ML-r2SCAN meta-GGA predicts that CaTaNb2O8 (P-6m2) has an average linear thermal expansion coefficient at 300 K of 7.1 10⁻⁶/K.